Estimates, from a fitted model

Columns: ML-estimated Debye temperature [kelvin]; ML-estimated melting point T_m [kelvins]
Gd4Sb4Ti3, 240, 1900
Cd3Tl, 110, 500
Al4Rh [Ccce], 460, 1400
Co10Se2Y, 350, 1500
Ti0.82Ta0.1Al0.81Si0.27, 540, 1900
BiNdOSSe, 220, 1400
BiMg [P63/mmc], 160, 740
BiS, 170, 960
Ho3Mg0.375Fe0.125SiS7, 300, 1600
BaInPd, 180, 1100
AsK3Se4, 160, 840
Bi5Ca5Ga4, 190, 1100
BiTi, 220, 1400
AlW6 [R-3m], 350, 2700
Mn2.66Rh4.75Co0.25B2, 360, 1600
LaSr0.08Ba0.92NiO4, 350, 1800
Ti6Sn4.7Ag0.3, 330, 1700
Mo0.22Re0.78, 350, 2800
Ag0.51Sn0.49, 190, 630
Al3Se5, 260, 1400
Fe2Ga [P4/nmm], 400, 1300
Gd2Se4Sr, 220, 1800
As3OZr5, 330, 2300
Al2O1.59Te1.41, 270, 1300